Machine-learning estimates, not calculations

surrogate HSE06 predicts that a vacancy next to vanadium at a substitutional site in diamond-cubic Ge has a binding energy (positive if they attract) (vanadium_Ge(+1) + v_Ge(-1) → vanadium_Ge–v_Ge(0)) of 1.29 eV.
ML-predicted HSE06 gives Ni on Si's site next to interstitial O in hafnon, HfSiO4 a binding energy with pair and constituents neutral of 1.11 eV.
estimated HSE06 predicts that Ta occupying one C site paired with a single Sr atom replacing Si at nearest-neighbour distance in 4H-SiC has a binding energy for all-neutral constituents of 3.49 eV.
ML-estimated HSE06 gives Al on the B sublattice as a nearest neighbour of substitutional Cl on the N site in bulk hexagonal BN (remark: shallow levels aren't counted) a E(+1/0) − E_VBM of 3.54 eV.
estimated HSE06 predicts that a nearest-neighbor pair of an extra, interstitial potassium atom and rhenium on the scandium site in cubic Sc2O3 has a binding energy with pair and constituents neutral of 1.17 eV.
ML-predicted HSE06 gives a nearest-neighbor pair of a titanium atom occupying a hafnium site and tin at a hafnium site in HfO2 (Pca21) (remark: shallow levels aren't counted) a +1/0 thermodynamic level (from VBM) of 0.53 eV.
ML-HSE06 predicts that the Zn_Ga-K_i pair in wurtzite GaN (P63mc) has a fixed-charge binding energy for Zn_Ga(-1) + K_i(+1) → Zn_Ga–K_i(0) of 0.72 eV.
estimated HSE06 gives a nearest-neighbor pair of a H_i interstitial and Mg in place of one W atom in 2H-WS2 (P63/mmc) (remark: shallow levels aren't counted) a ε(-1/-2) above the valence band maximum of 0.59 eV.